Machine-learning estimates for real and hypothetical materials (not first-principles results)

With ML-PBEsol, we obtain for Lu5SiSe4 in I4/m a compression modulus of 86 GPa.
Calculations on the point defect Vac_Zn in orthorhombic Mg3ZnO4 in Pmn21 with ML-DD-RSH-CAM (remark: further charges may be stable) yield an E(-/0) - E_VBM of 2.90 eV.
Calculations on orthorhombic SrSc2TiS6 (100) in Cmcm with ML-r2SCAN yield a specific surface energy of 0.56 J/m².
Calculations on ZnCaHfTiO6 in R3m with ML-r2SCAN yield a hole eff. mass of 2.10 m0.
With ML-r2SCAN, we obtain for largely disordered TaCu on amorphous HfSiO4 (remark: a learned potential made the glass; this method failed a lab check) an effective work function (EWF) of 4.13 eV.
With ML-r²SCAN with HSE06's shift, we obtain for Si–Sb–P glass (83 at.% Si, 3 at.% Sb and 14 at.% P) (remark: a learned potential made the glass; this method failed a lab check) a predicted band gap energy by the Tauc method of 1.30 eV.
With ML-r2SCAN, we obtain for monoclinic GdCrOS2 in C2/m a compression modulus of 117 GPa.
Calculations on orthorhombic NaNb8In (001) in Pmma with an ML model of the study of adsorption in HSE06+D4 (starting from r²SCAN's structures) yield a HSE06-D4 adsorption energy of CH3 of 0.60 eV.
Calculations on La2Sn5 on Si(001), with segregated P with ML-r2SCAN yield an interfacial energy σ of 0.40 J/m².
With ML-r2SCAN, we obtain for rhombohedral BiInO3 in R3c a r2SCAN high-frequency relative permittivity of 5.38.
Calculations on the point defect Vac_H in monoclinic Ca(ClO3)2·H2O in C2/c with ML-r²SCAN with HSE06 band edges (remark: further charges may be stable) yield an E(0/+) - E_VBM of 1.18 eV.
Calculations on cubic TiPdZnAl in F-43m with ML-r2SCAN yield a Drude plasma frequency of 4.37 eV.
Calculations on rhombohedral Ba3Rh4O9 in R32 with ML-r²SCAN+rVV10 yield a ΔHf of -1.79 eV atom⁻¹.
With ML-r²SCAN with HSE06 band edges, we obtain for TiPdGe on InAlAs2 (001) (remark: this method failed a lab check) an n-type barrier height of 0.53 eV.
Calculations on hexagonal Ac4Ni3S (10-16) in P63/mmc with ML-r2SCAN yield a vacuum work function of 2.62 eV.
Calculations on Ac and Ti on each other's sites in Ac4Ti3O12 in P-1 (charge: 0) with ML-r2SCAN yield a close anti-site pair energy of 2.75 eV.
With ML-HSE06, we obtain for orthorhombic Mn6Fe2Si2O15 in Pmmm a predicted electronic band gap of 1.51 eV.
Calculations on Co9Ru6Pt2Au3 in Pnma with ML-r2SCAN yield a compression modulus of 207 GPa.
With ML-r2SCAN, we obtain for B–N glass (81 at.% B and 19 at.% N, 2.615 g/cm3) (remark: a learned potential made the glass) a dielectric constant κ (static) of 14.2.
Calculations on amorphous Al66La19Lu15 oxide with ML-r²SCAN with HSE06's shift (remark: a learned potential made the glass; this method failed a lab check) yield a predicted band gap energy by the Tauc method of 5.98 eV.
With ML-r²SCAN+rVV10 with HSE06 band edges, we obtain for P-4m2 InGaP2(112) [zincblende (110)] on Fd-3m C(100) a valence-band edge of the film above that of the substrate of 0.01 eV.
Calculations on orthorhombic CaCe2RuO6 in Fmm2 with ML-r2SCAN yield an electron effective mass of 22.4 m0.
With ML-r2SCAN, we obtain for YNbTiBiOx glass (Y:Nb:Ti:Bi = 59:33:4:4) (remark: a learned potential made the glass) a dielectric constant κ (static) of 21.7.
With ML-RPBE, we obtain for monoclinic Ag2ZnSiSeS3 (010) in Cm a H adsorption energy (RPBE) of 0.94 eV.
With ML-HSE06, we obtain for the neutral point defect Vac_O in monoclinic SrGa4O7 in C2/c (oxygen-rich environment) a defect formation energy of 3.94 eV.
With ML-r2SCAN, we obtain for In2GaSb3 in Cc a r2SCAN high-frequency relative permittivity of 15.7.
Calculations on hexagonal CeRh6Ge4 in P-6m2 with ML-r2SCAN yield a Drude plasma frequency of 2.57 eV.
Calculations on (Hf0.97Zr0.03)O2 glass with ML-r²SCAN+rVV10 (remark: a learned potential made the glass) yield a Young's modulus of 152 GPa.
With ML-r2SCAN, we obtain for rhombohedral Sc2MgPd4Ga (01-12) in R-3m a specific surface energy of 1.38 J/m².
With ML-r²SCAN+rVV10 with HSE06 band edges, we obtain for single-layer arsenene on a Pt (111) electrode (remark: this method failed a lab check) an n-type barrier height of 0.91 eV.
With ML-HSE06, we obtain for Eu on Sr's site in Sr2(NO3)(OH)3 in P-62m (remark: further charges may be stable) an E(0/+) - E_VBM of 2.81 eV.
Calculations on bilayer PbS with ML-r²SCAN+rVV10 (remark: this method failed a lab check) yield an interfacial work of separation of 0.388 J/m².